Task: estimate the ML-r2SCAN+rVV10 result for Hf2AgBi2Te10Au in P21/m.
Answer: R(650 nm) 47.8 %

Task: estimate the ML-r2SCAN result for monoclinic Al2Cu2TeS3 in No. 5.
Answer: ε0 − ε∞ 2.08

Q: What does ML-r2SCAN give for orthorhombic Ga3PtZr2 in No. 69?
A: The ε″ (interband, 0.75 eV) is 32.6.

Task: estimate the ML-r2SCAN result for rhombohedral Ga2Ir7La3 in No. 166.
Answer: R(550 nm) 61.2 %

Task: estimate the ML-r2SCAN+rVV10 result for monoclinic Zr2Li6OS6 in No. 14.
Answer: density ρ 2.89 g/cm3

Task: estimate the ML-r2SCAN result for MgTc3In6 in Pmmn.
Answer: ρλ along the most favorable axis 22.2 ×10⁻¹⁶ Ω m²

Q: What does ML-r2SCAN give for orthorhombic Au2IrFe2 in No. 58?
A: The width of the hyperbolic frequency range is 0.000 eV.

Q: What does ML-r2SCAN give for Ir8Si in I4/mmm?
A: The average sound velocity is 3.22 km s⁻¹.